| compound | symmetry | system | functional | median vg of heat-carrying phonons [km s⁻¹] |
|---|---|---|---|---|
| Mg₂ZnS₃ | Imm2, no. 44 | 300 K | ML-r2SCAN+rVV10 | 3.12 |
| distorted antiperovskite Ca₃AsN | - | 300 K | ML-r²SCAN | 2.71 |
| Cd₂AlCr₃Se₈ | R-3m, no. 166 | 300 K | ML-r²SCAN | 2.29 |
| Ag₈Cd₄GeSi₃S₁₆ | I-4m2, no. 119 | 300 K | ML-r²SCAN | 1.42 |
| Er₂O₂(CN₂) | P-3m1, no. 164 | 300 K | ML-r²SCAN | 2.69 |
| SrFe2Se3 | Pmc21 | at 300 K | ML-r2SCAN+rVV10 | 1.38 |
| BaSr₂Sb₂ | P-3m1, no. 164 | 300 K | ML-r²SCAN | 1.69 |
| BeLa₂Se₄ | Fd-3m, no. 227 | 300 K | ML-r2SCAN+rVV10 | 1.79 |
| Ag2CdP8 | P21/c | at 300 K | ML-r2SCAN+rVV10 | 1.91 |
| KTl₂GaI₄ | P2/m, no. 10 | 300 K | ML-r2SCAN+rVV10 | 1.107 |
| strontium selenide | Pmn2₁, no. 31 | 300 K | ML-r2SCAN+rVV10 | 1.94 |
| Ti₂AtI₃ | P-3m1, no. 164 | 300 K | ML-r2SCAN+rVV10 | 1.34 |